Predictions of a model fitted to DFT for possibly hypothetical materials:

PtRhZr6 [R-3, rhombohedral] | ML-r²SCAN | bulk modulus under hydrostatic loading 121 GPa
K4V2FeBiC2O11 [Pc] | ML-r²SCAN+U | bulk modulus under hydrostatic loading 48 GPa
BaAgScS3 [P21/m] | ML-r²SCAN | bulk modulus under hydrostatic loading 56 GPa
Cu5Se8 [F-43m, cubic] | ML-r²SCAN+rVV10 | bulk modulus under hydrostatic loading 61 GPa
Al3VTi2 [R-3m, rhombohedral] | ML-r²SCAN | bulk modulus under hydrostatic loading 120 GPa
Mo2Nb18O51 [C2/m, monoclinic] | ML-r²SCAN | bulk modulus under hydrostatic loading 170 GPa
Te3Au2Ni4 [C2/m, monoclinic] | ML-r²SCAN | bulk modulus under hydrostatic loading 80 GPa
MoNi2Mn [I4/mmm] | ML-r²SCAN | bulk modulus under hydrostatic loading 200 GPa
Zn4Rh5Cr [R3, rhombohedral] | ML-r²SCAN | bulk modulus under hydrostatic loading 196 GPa
Sr2AgP2Ta8 [C2/m, monoclinic] | ML-r²SCAN | bulk modulus under hydrostatic loading 107 GPa
AgPdSi [Pnma] | ML-r²SCAN | bulk modulus under hydrostatic loading 130 GPa
HfW2O8 [P-3m1] | ML-r²SCAN+rVV10 | bulk modulus under hydrostatic loading 22 GPa